Surrogate-model predictions

ML-estimated r2SCAN+rVV10 gives Pm-3m VTc(111) on Fd-3m C(100) (remark: this method failed a lab check: work of separation) a work of separation of 4.68 J/m². ML-estimated r2SCAN+rVV10 predicts that I4/mcm Co2B(211) on Fm-3m Co2MnGa(110) has a work of separation of 4.33 J/m². ML-estimated r2SCAN+rVV10 gives hexagonal CdSe (10-10) with a hexagonal YCu5 (11-21) overlayer (remark: this method failed a lab check: work of separation) a work of separation of 1.43 J/m². ML-estimated r2SCAN+rVV10 gives rhombohedral Ca2PI (0001) with a rhombohedral BiI3 (0001) overlayer a work of separation of 0.14 J/m². ML-estimated r2SCAN+rVV10 predicts that P4/nmm PrOI(001) on F-43m InP(110) has a work of separation of 0.23 J/m². ML-estimated r2SCAN+rVV10 gives rock-salt NiO (100) with a tetragonal Ba2Nb5O9 (001) overlayer (remark: this method failed a lab check: work of separation) a work of separation of 2.27 J/m². ML-estimated r2SCAN+rVV10 gives hexagonal Ta3AlC2 (0001) with a cubic Ca (111) overlayer a work of separation of 2.22 J/m². ML-estimated r2SCAN+rVV10 predicts that tetragonal TiGa3 (001) with a tetragonal Mo2B (101) overlayer has a work of separation of 4.19 J/m². ML-estimated r2SCAN+rVV10 gives P63mc InN(11-20) on Pm-3m BaSnO3(110) a work of separation of 1.53 J/m². ML-estimated r2SCAN+rVV10 predicts that hexagonal TaSi2 (10-10) with a rhombohedral perovskite LaCuO3 (10-14) overlayer has a work of separation of 3.75 J/m². ML-estimated r2SCAN+rVV10 gives NaCl-type LiH (100) with an orthorhombic PtSi (011) overlayer (remark: this method failed a lab check: work of separation) a work of separation of 0.77 J/m². ML-estimated r2SCAN+rVV10 predicts that face-centered cubic Ag (100) with a cubic SrTl (110) overlayer has a work of separation of 1.71 J/m². ML-estimated r2SCAN+rVV10 gives hexagonal Ti2InN (0001) with a hexagonal PdTe (10-10) overlayer a work of separation of 3.45 J/m². ML-estimated r2SCAN+rVV10 gives I4/mmm Rb2HgO2(101) on R-3m KNdS2(10-11) a work of separation of 0.66 J/m². ML-estimated r2SCAN+rVV10 gives tetragonal Sr4As2O (001) with a hexagonal VB2 (10-12) overlayer (remark: this method failed a lab check: work of separation) a work of separation of 1.55 J/m². ML-estimated r2SCAN+rVV10 gives orthorhombic InPO4 (011) with a rhombohedral perovskite LaCuO3 (01-12) overlayer (remark: this method failed a lab check: work of separation) a work of separation of 1.79 J/m². ML-estimated r2SCAN+rVV10 predicts that cubic GeTe (111) with a trigonal Ta2C (0001) overlayer (remark: this method failed a lab check: work of separation) has a work of separation of 2.88 J/m². ML-estimated r2SCAN+rVV10 predicts that Fm-3m Au(110) on Im-3m W(100) has a work of separation of 3.98 J/m². ML-estimated r2SCAN+rVV10 predicts that hexagonal Ti2GaC (0001) with a cubic LaMg (110) overlayer has a work of separation of 2.66 J/m². ML-estimated r2SCAN+rVV10 gives orthorhombic perovskite YScO3 (100) with a tetragonal FePt (001) overlayer (remark: this method failed a lab check: work of separation) a work of separation of 2.11 J/m². ML-estimated r2SCAN+rVV10 predicts that hexagonal Si3N4 (10-10) with an orthorhombic ZrGe2 (001) overlayer (remark: this method failed a lab check: work of separation) has a work of separation of 2.24 J/m². ML-estimated r2SCAN+rVV10 gives tetragonal Cu2HgGeS4 (001) with a cubic SrPd2 (100) overlayer (remark: this method failed a lab check: work of separation) a work of separation of 1.93 J/m². ML-estimated r2SCAN+rVV10 predicts that I4/mcm Ta2B(001) on Pm-3m MgPd(100) has a work of separation of 3.94 J/m². ML-estimated r2SCAN+rVV10 predicts that tetragonal PbClF (001) with a cubic RuAl (110) overlayer (remark: this method failed a lab check: work of separation) has a work of separation of 0.76 J/m².